Within ML-DFT (r2SCAN), Zr2Mg3Ge2 (R-3m) is found to have a Debye temperature (ΘD) of 358 K.
NpNbO4 (C2/c) was studied in ML-r²SCAN+U, where its Debye temperature (ΘD) equals 376 K.
Zn6In3Ge3Pt2Rh4 (P1) was studied in ML-DFT (r2SCAN), where its Debye temperature (ΘD) equals 283 K.
Within ML-DFT (r2SCAN), Bi8BAs3S3 (R-3m) is found to have a Debye temperature (ΘD) of 167 K.
Ti4CuCo (P4/mcc) was studied in ML-DFT (r2SCAN), where its Debye temperature (ΘD) equals 283 K.
BeHgSe2 (R3m) was studied in ML-DFT (r2SCAN), where its Debye temperature (ΘD) equals 228 K.
Within ML-DFT (r2SCAN), SrB12H12 (P31c) is found to have a Debye temperature (ΘD) of 435 K.
Within ML-DFT (r2SCAN), Y3AlZnIn2W31 (P31m) is found to have a Debye temperature (ΘD) of 320 K.
Within ML-DFT (r2SCAN), PdZn6Ca12 (Im-3) is found to have a Debye temperature (ΘD) of 212 K.
TaRh4Sc3 (R-3m) was studied in ML-DFT (r2SCAN), where its Debye temperature (ΘD) equals 219 K.
Within ML-DFT (r2SCAN), ScCaCF (P4/mmm) is found to have a Debye temperature (ΘD) of 631 K.
Within ML-r²SCAN+U, CrMoF7 (P1) is found to have a Debye temperature (ΘD) of 391 K.
AlCl5Si (P4/mmm) was studied in ML-DFT (r2SCAN), where its Debye temperature (ΘD) equals 192 K.
Within ML-DFT (r2SCAN), Ir2SeZn4 (P2/m) is found to have a Debye temperature (ΘD) of 262 K.
ThSr2Si4O12 (P4/nbm) was studied in ML-DFT (r2SCAN), where its Debye temperature (ΘD) equals 469 K.
Within ML-DFT (r2SCAN), Yb3CoNi2Ge2Au (C2/m) is found to have a Debye temperature (ΘD) of 251 K.
Within ML-DFT (r2SCAN), ZnIr3 (I4/mmm) is found to have a Debye temperature (ΘD) of 363 K.
Within ML-r²SCAN+U, Cu2FeSn2RbO8 (P-3) is found to have a Debye temperature (ΘD) of 420 K.
Within ML-r²SCAN+U, CoCrNi4O12 (P1) is found to have a Debye temperature (ΘD) of 490 K.
Within ML-DFT (r2SCAN), Li2Rh4ZrGa (P4/mmm) is found to have a Debye temperature (ΘD) of 407 K.
Rh4Zn6Al15Mn5 (P6_3/mcm) was studied in ML-DFT (r2SCAN), where its Debye temperature (ΘD) equals 488 K.
Within ML-DFT (r2SCAN), AlMn4Ti5 (P4/mmm) is found to have a Debye temperature (ΘD) of 451 K.
Within ML-DFT (r2SCAN), PtCa6Sr (C2/c) is found to have a Debye temperature (ΘD) of 182 K.
Ba3In4Ga2 (C2/m) was studied in ML-DFT (r2SCAN), where its Debye temperature (ΘD) equals 206 K.
La4Hf6TiPPd8 (P-4) was studied in ML-DFT (r2SCAN), where its Debye temperature (ΘD) equals 200 K.
Ra3NiCoO6 (C2/c) was studied in ML-r²SCAN+U, where its Debye temperature (ΘD) equals 289 K.
Within ML-DFT (r2SCAN), Sc3NAu2 (P-3m1) is found to have a Debye temperature (ΘD) of 304 K.
Within ML-DFT (r2SCAN), Be7NbZn7Si7Pd15 (P6_3/mmc) is found to have a Debye temperature (ΘD) of 385 K.
Within ML-DFT (r2SCAN), caesium iodate (R3m) is found to have a Debye temperature (ΘD) of 209 K.
Within ML-r²SCAN+U, GeSb2O4 (P4_2/m) is found to have a Debye temperature (ΘD) of 213 K.
SiRuSb4 (P2/m) was studied in ML-DFT (r2SCAN), where its Debye temperature (ΘD) equals 331 K.
MnWN2 (Pbcm) was studied in ML-DFT (r2SCAN), where its Debye temperature (ΘD) equals 536 K.